ML-r²SCAN gives Ba5C24F8 (No. 147) a predicted energy gap of 0.00 eV.